# Predictions of a model fitted to DFT for known or invented materials

Ti3AlC (100) (Pm-3m) on top of TaS2 (0001) (P63/mmc) / ML-r²SCAN+rVV10 (remark: this method failed a lab check) / work of separation W_sep: 2.44 J m-2
Ho (0001) (P63/mmc) on top of TiO2 (100) (P42/mnm) / ML-r²SCAN+rVV10 (remark: this method failed a lab check) / work of separation W_sep: 3.07 J m-2
SrMg (110) (Pm-3m) on top of CaPdF6 (01-12) (R-3) / ML-r²SCAN+rVV10 (remark: this method failed a lab check) / work of separation W_sep: 6.00 J m-2
Fm-3m K2Se(110) on I41/a SrMoO4(001) / ML-r²SCAN+rVV10 (remark: this method failed a lab check) / work of separation W_sep: 0.53 J m-2
PtAs2 (100) (Pa-3) on top of RbH (100) (Fm-3m) / ML-r²SCAN+rVV10 (remark: this method failed a lab check) / work of separation W_sep: 0.47 J m-2
Cu2MgSiSe4 (010) (Pmn21) on top of AlGaAs2 (100) (P-4m2) [zincblende (110)] / ML-r²SCAN+rVV10 (remark: this method failed a lab check) / work of separation W_sep: 0.58 J m-2
Pd20Te7 (10-11) (R-3) on top of NbAs (101) (I41md) / ML-r²SCAN+rVV10 (remark: this method failed a lab check) / work of separation W_sep: 2.67 J m-2
IrAs3 (110) (Im-3) on top of Sr4As2O (001) (I4/mmm) / ML-r²SCAN+rVV10 (remark: this method failed a lab check) / work of separation W_sep: 1.28 J m-2